Values estimated by a neural network for possibly hypothetical materials (not calculations)

rhombohedral Rb₄TlLa₃O₈ (space group R-3m)
functional: ML-r2SCAN
binding energy per atom relative to free atoms (SOC included): 4.78 eV/atom

tetragonal ZnSrSn₂P₄ (space group I-4), (001) slab
functional: ML-r2SCAN+rVV10
position of filled surface states above the valence band edge: 0.201 eV

Mn3Cr4GePd2Au (space group Fm-3m)
functional: ML-r2SCAN
single-crystal elastic constant C44: 77.1 GPa

rhombohedral CaIr₄Zn₂Zr (space group R-3m)
functional: ML-r2SCAN
estimated E_g^SOC: 0.00 eV

Ba(BrO3)2 (space group P63)
functional: ML-r2SCAN
phonon contribution to the Helmholtz free energy (T = 50 K): 60.9 meV atom⁻¹

monoclinic Sr₂YFe₂CuO₈ (space group P2₁/c), calculated at 300 K
functional: ML-r2SCAN+U
Γ_4ph as a percentage of Γ_total for heat-carrying phonons: 11.0

hexagonal CrCoRh₆ (space group P-6m2)
functional: ML-r2SCAN
formation energy per atom including spin-orbit coupling: -0.04 eV/atom

Ti4Zn9As2Au9 (space group P-1)
functional: ML-r2SCAN
formation energy per atom including spin-orbit coupling: -0.32 eV/atom